{"formula": "BaSnB12", "sg": "Fm-3m", "xc": "ML-r2SCAN", "bulk modulus [GPa]": 153}
{"formula": "Ba3B2S6", "sg": "R-3c, rhombohedral", "xc": "ML-HSE06", "predicted band gap [eV]": 3.66}
{"formula": "a-Si–La–O–N (24.4 at.% Si, 13.2 at.% La, 49.9 at.% O and 12.5 at.% N)", "xc": "ML-r2SCAN", "remark": "a learned potential made the glass", "formation energy [eV/atom]": -2.82}
{"formula": "In2GaN3", "sg": "Cm, monoclinic", "xc": "ML-r²SCANh", "static dielectric constant": 11.9}
{"formula": "KNb0.75Ta0.25O3–SrGe0.5Sn0.5O3 heterointerface on a (001) PrScO3 substrate", "xc": "an ML model of a dielectric-dependent hybrid + SOC", "remark": "this method failed a lab check", "hole barrier from the first layer into the second [eV]": 0.26}
{"formula": "MgThP2O8", "sg": "C2, monoclinic", "xc": "ML-r2SCAN", "hole mass [m_e]": 3.5}
{"formula": "I-42d CuBSe2(101) on I4mm BaSrTi2O6(110) [perovskite (100)]", "xc": "ML-r²SCAN+rVV10 with HSE06 band edges", "valence offset (film less substrate) [eV]": 2.42}
{"formula": "single-layer WSSe (S side down)/TiN(100) interface", "xc": "ML-r²SCAN+rVV10", "unrelaxed work of separation [J/m²]": 0.69}
{"formula": "largely disordered AgSc electrode on a-Al2O3", "xc": "ML-r2SCAN", "remark": "a learned potential made the glass", "unrelaxed work of separation [J/m²]": 3.76}
{"formula": "BiCu5Mn2S7", "sg": "P4/mmm, tetragonal", "xc": "ML-r2SCAN", "bulk modulus [GPa]": 73}
{"formula": "LaHfTaO6", "sg": "P212121", "xc": "ML-HSE06", "electronic permittivity": 4.20}
{"formula": "P4/nmm PrOI(001) on P4mm PbTiO3(100)", "xc": "ML-r²SCAN+rVV10 with HSE06 band edges", "remark": "4f levels left out", "valence offset (film less substrate) [eV]": -1.24}
{"formula": "K2CaMgSb2", "sg": "P-4m2", "xc": "ML-r²SCAN+rVV10", "mean electron effective mass [m_e]": 0.261}
{"formula": "amorphous As22Sb11Ga67", "xc": "ML-HSE06", "remark": "a learned potential made the glass", "predicted gap without tail states [eV]": 1.74}
{"formula": "SrPt2Si2", "sg": "I4/mmm", "case": "(103) surface", "xc": "ML-r2SCAN", "work function [eV]": 3.54}
{"formula": "Zn2Ti3O8", "sg": "C2/m", "case": "(100) surface, from the bulk band edges", "xc": "ML-r2SCAN", "ionization energy [eV]": 6.71}
{"formula": "Ba2Sr3CaLa6", "sg": "P63/mmc", "xc": "ML-r2SCAN", "phonon-limited resistivity at 300 K [μΩ cm]": 153}
{"formula": "amorphous La0.6Ba0.4O1.3 on 4H-SiC", "xc": "ML-r²SCAN with hybrid band edges", "remark": "a learned potential made the glass; this method failed a lab check", "electron barrier [eV]": -0.27}
{"formula": "a-BaMgO2/4H-SiC gate stack", "xc": "ML-r²SCAN with hybrid band edges", "remark": "a learned potential made the glass; this method failed a lab check", "electron barrier [eV]": -0.02}
{"formula": "ReIn36Te18Se17", "sg": "P3m1, trigonal", "xc": "ML-r²SCAN+rVV10", "bulk modulus [GPa]": 27.6}
{"formula": "amorphous Sb42Si9Se21S28", "xc": "ML-HSE06", "remark": "a learned potential made the glass", "predicted gap without tail states [eV]": 1.90}
{"formula": "Cs2Ca3S4O16", "sg": "P21/c, monoclinic", "xc": "ML-HSE06", "electronic permittivity": 2.40}
{"formula": "Y2C2S", "sg": "C2/c, monoclinic", "xc": "ML-r2SCAN", "predicted band gap [eV]": 0.00}
{"formula": "Ni with Be in solid solution (800 K)", "xc": "ML-r2SCAN", "free energy of segregation to grain boundaries [eV]": -0.38}